Surrogate-model predictions

With ML-predicted HSE, we obtain for Li(i)–Bi(Si) in 4H-silicon carbide an association energy ((Bi(Si)–Li(i))^{×} formed from Bi(Si)′ + Li(i)^{•}, > 0 is attractive) of 0.97 eV.